{"compound": "Ba2MgMoO6", "space_group": "I4/m", "system": "(101) facet, from the bulk band edges", "method": "ML-HSE06", "valence band maximum below the vacuum level [eV]": 5.0}
{"compound": "Sr3TaAs3O", "space_group": "Pnma", "system": "(112) facet, from the bulk band edges", "method": "ML-r2SCAN", "valence band maximum below the vacuum level [eV]": 3.9}
{"compound": "Ga4GeO8", "space_group": "C2/m", "system": "(001) facet, from the bulk band edges", "method": "ML-HSE06", "valence band maximum below the vacuum level [eV]": 9.4}
{"compound": "Ca(OH)I", "space_group": "Pnma", "system": "(001) surface, from the bulk band edges", "method": "ML-HSE06", "valence band maximum below the vacuum level [eV]": 7.0}
{"compound": "C2HN3", "space_group": "Ima2", "system": "(011) facet, from the bulk band edges", "method": "ML-r2SCAN", "valence band maximum below the vacuum level [eV]": 7.4}
{"compound": "Mg3HgGe15S22", "space_group": "P-43m", "system": "(110) facet, from the bulk band edges", "method": "ML-r²SCAN+rVV10", "valence band maximum below the vacuum level [eV]": 5.6}
{"compound": "Na2CaCdAs2", "space_group": "Pmc21", "system": "(110) surface, from the bulk band edges", "method": "ML-HSE06", "valence band maximum below the vacuum level [eV]": 3.2}
{"compound": "Ba2CoSbO6", "space_group": "I4/mmm", "system": "(211) facet, from the bulk band edges", "method": "ML-r2SCAN", "valence band maximum below the vacuum level [eV]": 5.3}
{"compound": "LiMo3O(PO4)3", "space_group": "P21/m", "system": "(20-1) facet, from the bulk band edges", "method": "ML-r2SCAN", "valence band maximum below the vacuum level [eV]": 5.8}
{"compound": "LaAgOSe", "space_group": "Amm2", "system": "(102) surface, from the bulk band edges", "method": "ML-r2SCAN", "valence band maximum below the vacuum level [eV]": 4.6}
{"compound": "Sc3GaS6", "space_group": "Cmc21", "system": "(110) facet, from the bulk band edges", "method": "ML-HSE06", "valence band maximum below the vacuum level [eV]": 6.6}
{"compound": "barium molybdate", "space_group": "I41/amd", "system": "(001) facet, from the bulk band edges", "method": "ML-r2SCAN", "valence band maximum below the vacuum level [eV]": 7.6}
{"compound": "ruthenium diarsenide", "space_group": "Pnnm", "system": "(001) facet, from the bulk band edges", "method": "ML-r2SCAN", "valence band maximum below the vacuum level [eV]": 4.9}
{"compound": "C4H14CdCl4O2", "space_group": "P21/c", "system": "(010) surface, from the bulk band edges", "method": "ML-r²SCAN+rVV10", "valence band maximum below the vacuum level [eV]": 7.3}
{"compound": "Ti3N4", "space_group": "Pnma", "system": "(101) surface, from the bulk band edges", "method": "ML-r2SCAN", "valence band maximum below the vacuum level [eV]": 5.4}
{"compound": "CsK3Se8S2", "space_group": "P-1", "system": "(001) facet, from the bulk band edges", "method": "ML-HSE06", "valence band maximum below the vacuum level [eV]": 4.6}